# Learned estimates of DFT results for real and hypothetical materials (not calculations)

Q: What does ML-r2SCAN meta-GGA give for the In2AsP(110)–OsO2 interface?
A: The interface energy is -1.67 J/m².

Q: What does ML-r2SCAN meta-GGA give for Lu3Si5 on AlSb(110)?
A: The interface energy is 0.35 J/m².

Task: estimate the ML-r2SCAN meta-GGA result for the ZnO(10-10)–PdSi interface.
Answer: interface energy 0.22 J/m²

Task: estimate the ML-r2SCAN meta-GGA result for Ba on GaN(10-10).
Answer: interface energy 0.48 J/m²

Task: estimate the ML-r2SCAN meta-GGA result for the β-Ga2O3(-201)–V3Si interface.
Answer: interface energy -0.68 J/m²

Q: What does ML-r2SCAN meta-GGA give for the AlGaAs2(110)–Ni interface?
A: The interface energy is 0.79 J/m².

Q: What does ML-r2SCAN meta-GGA give for ScIn3 on GaP(001)?
A: The interface energy is 0.37 J/m².

Q: What does ML-r2SCAN meta-GGA give for the SiGe(110)–Be interface?
A: The interface energy is 1.66 J/m².

Task: estimate the ML-r2SCAN meta-GGA result for V5Si3 on AlSb(001).
Answer: interface energy 1.66 J/m²

Task: estimate the ML-r2SCAN meta-GGA result for the AlN(0001)–ZrNi interface.
Answer: interface energy 1.82 J/m²

Task: estimate the ML-r2SCAN meta-GGA result for the N-terminated diamond(110)–Sc3Si5 interface.
Answer: interface energy 4.57 J/m²

Q: What does ML-r2SCAN meta-GGA give for the AlGaN2(000-1)–ZrCu5 interface?
A: The interface energy is 0.67 J/m².